{"formula": "LaAlO3/NaSbO3 on LSAT(001)", "xc": "an ML model of a dielectric-dependent hybrid with spin–orbit coupling", "remark": "this method failed a lab check", "electron barrier from the first layer into the second [eV]": -2.70}
{"formula": "YMnF5", "sg": "C2/c", "xc": "ML-r2SCAN+U, with HSE06's ε∞", "static permittivity": 9.3}
{"formula": "Bi3Ca7O2", "sg": "Cmmm", "case": "(001)-oriented surface", "xc": "ML-GGA-PBEsol", "surface energy [J/m2]": 0.49}
{"formula": "In0.25Al0.75As0.6875Sb0.3125/In0.3125Ga0.6875As0.9375P0.0625, coherently strained to (110)-oriented InP", "xc": "ML-HSE06 with spin–orbit coupling", "remark": "this method failed a lab check", "electron barrier from the first layer into the second [eV]": -0.92}